Learned estimates of DFT results for known or invented materials

When melt-quenched amorphous HfSiTaO$_x$ (Hf:Si:Ta = 51:33:16) is calculated with ML-r2SCAN with HSE06's shift (remark: a learned potential made the glass; this method failed a lab check), the predicted Tauc gap is 5.23 eV. We ran ML-r2SCAN+U on MgVF$_4$ (Cmmm, #65) (evaluated at temperature T = 300 K) and found that its isotopically pure lattice thermal conductivity is 16.9 W/(m K).